Y2Cu (Pnma, No. 62) was studied in ML-r2SCAN+rVV10, where its zero-point energy correction equals 22.1 meV atom⁻¹.
Ba3Fe5Ni6O19 (P2, No. 3) was studied in ML-r2SCAN+U, where its zero-point energy correction equals 62.8 meV atom⁻¹.
Within ML-r2SCAN+U, Ba2Ca3Hf2Pt3O15 (P6_3/mmc, No. 194) is found to have a zero-point energy correction of 61.3 meV atom⁻¹.
RaLa2PtO5 (P4/mbm) was studied in ML-r²SCAN, where its zero-point energy correction equals 46.7 meV atom⁻¹.